Surrogate-model predictions for materials that may not exist.

Compound	Theory	Remark	φ_Bn [eV]
Ru(0001)/1L-α-In₂Se₃ (tetrahedral In down) contact	ML-r²SCAN+rVV10 with HSE06 band edges	this method failed a lab check	0.1
Mg(101̄0)/1L-ZrS₃ contact	ML-r²SCAN+rVV10 with HSE06 band edges	this method failed a lab check	0.1
monolayer GaTe on Pb(100)	ML-r²SCAN+rVV10 with HSE06 band edges	this method failed a lab check	0.5
NiAl(110)/1L-ZrS₂ contact	ML-r²SCAN+rVV10 with HSE06 band edges	this method failed a lab check	0.4
monolayer SnS2 on Pd(110)	ML-r²SCAN+rVV10 with HSE06 band edges	this method failed a lab check	0.4
monolayer InSe on In(101)	ML-r²SCAN+rVV10 with HSE06 band edges	this method failed a lab check	0.1
monolayer MoSSe (Se side down) on Mo(110)	ML-r²SCAN+rVV10 with HSE06 band edges	this method failed a lab check	0.9
Ag(111)/1L-WSe₂ contact	ML-r²SCAN+rVV10 with HSE06 band edges	this method failed a lab check	0.5
Bi(011̄2)/1L-phosphorene contact	ML-r²SCAN+rVV10 with HSE06 band edges	this method failed a lab check	0.5
Ga(010)/1L-Bi₂Se₃ contact	ML-r²SCAN+rVV10 with HSE06 band edges	this method failed a lab check	-0.8
monolayer SnS on Mg(10-10)	ML-r²SCAN+rVV10 with HSE06 band edges	this method failed a lab check	0.5
monolayer SnSe on Tl(10-10)	ML-r²SCAN+rVV10 with HSE06 band edges	this method failed a lab check	0.5